Approximate values: calculated results with some random noise added.

For the P-doped a-Ni0.50(Si,Ge)0.50/Si0.5Ge0.5 interface (sample 4, dopant on Si site 4 in layer 2, coordination 1 Ni + 2 Ge + 2 Si), the approximate r2SCAN (Ansatz, unrelaxed) dopant segregation energy referenced to the bulk is about -0.92 eV.
The approximate r2SCAN (VASP, relaxed, spin orbit: False) result for the dopant segregation energy referenced to the bulk of an amorphous Ti0.50Si0.50 contact on Si (sample 25) with In at void site 2 of the film, next to 2 Ti and 7 Si atoms is about -0.86 eV.
For C for Si in the film (site 3, with 5 Ti and 2 Si as neighbours) at a contact of amorphous Ti0.50Si0.50 on Si, sample 3, the approximate r2SCAN (VASP, relaxed) dopant segregation energy referenced to the bulk is -1.36 eV.
Here the dopant segregation energy referenced to the bulk for Al substituting for Si in plane 3 (site 2, 4 Si neighbors) at the a-Ti0.50Si0.50/Si interface, sample 1 is given by approximate HSE06 + spin-orbit coupling as about -0.85 eV.
Density functional theory with approximate HSE06 + spin-orbit coupling puts the dopant segregation energy referenced to the bulk for P for Si in the film (site 13, with 6 Ti and 1 Si as neighbours) at a contact of amorphous Ti0.50Si0.50 on Si, sample 8 at -1.31 eV.
We report the approximate HSE06 + spin-orbit coupling dopant segregation energy referenced to the bulk for the phosphorus impurity replacing the silicon atom at site 3 (surrounded by 4 Ti and 2 Si) in atomic plane 1 of sample 6 of an amorphous Ti0.50(Si,Ge)0.50 contact to Si0.5Ge0.5 as -1.8 eV.
According to approximate HSE06 + spin-orbit coupling, the dopant segregation energy referenced to the bulk for Se substituting for Si in plane 2 (site 1, 4 Si neighbors) at the a-Co0.50Si0.50/Si interface, sample 2 equals about -1.7 eV.
The table lists the approximate r2SCAN (VASP, relaxed, spin orbit: False) dopant segregation energy referenced to the bulk for Sn substituting for Si on the film side of the interface between Si and amorphous Ti0.62Si0.38 (sample 2, site 10, coordinated by 8 Ti and 1 Si) as 0.63 eV.
Approximate r2SCAN (Ansatz, on VASP's structure) predicts the dopant segregation energy referenced to the bulk for P for Si in plane 3 (site 1, with 4 Si as neighbours) at a contact of amorphous Ti0.50(Si,Ge)0.50 on Si0.5Ge0.5, sample 23 to be about -0.66 eV.
The dopant segregation energy referenced to the bulk obtained with approximate r2SCAN (VASP, relaxed, cutoff ev: 420, datasets: semicore) for As for Si in the film (site 11, with 5 Ti and 2 Si as neighbours) at a contact of amorphous Ti0.50Si0.50 on Si, sample 6 is about -0.4 eV.
